## monoclinic Pd-Au compound Pd₅Au₇ (P2/m, no. 10)
ML-r²SCAN+rVV10 results
average sound velocity: 1.74 km s⁻¹

## Pt3B (P6322)
ML-DFT (r2SCAN) results
minimum unscreened ħω_p over polarizations: 5.15 eV

## orthorhombic Ni₃Sn₂O₇ (nickel tin oxide) (Ima2, no. 46)
ML-DFT (r2SCAN) results
hydrostatic charge coefficient d_h (absolute value): 0.98 pC/N

## trigonal Ti₂Ge₆Sb₄S₁₅ (P3̄m1, no. 164)
ML-DFT (r2SCAN) results
energy separation to the next conduction band: 0.01 eV

## TeSrO4 (I41/amd)
ML-DFT (r2SCAN) results
stiffness coefficient c13: 50 GPa

## EuScCrBO7 (P-1)
ML-DFT (r2SCAN) results
phonon contribution to the Helmholtz free energy (T = 298 K): 56 meV per atom

## monoclinic ThZrO₄ (thorium zirconium oxide) (C2/c, no. 15)
ML-DFT (r2SCAN) results
volume: 13.3 Å3/atom

## tetragonal Sr-Li-Ca-Mg compound Sr₁₀Li₃Ca₁₄Mg₁₁ (P4̄2₁m, no. 113)
ML-DFT (r2SCAN) results
reflectivity at the dip: 47.3 %

## monoclinic InSiGe₂Pt₇ (C2/m, no. 12)
ML-DFT (r2SCAN) results
Fermi velocity v_F (rms): 6.37 ×10⁵ m/s

## trigonal AgYMgF₆ (silver yttrium magnesium fluoride) (P3̄1c, no. 163)
ML-DFT (r2SCAN) results
hole effective mass m_h* in the (001) plane: 11.9 m₀

## Ca5MgC4 (P4/mmm)
ML-DFT (r2SCAN) results
stiffness coefficient c66: 28.0 GPa

## rhombohedral Sr-Zn-Au-Sn compound SrZnAu₄Sn₂ (R3̄m, no. 166)
ML-DFT (r2SCAN) results
quasi-static Q_LSPR (−ε_1/ε_2) at 633 nm: 0.43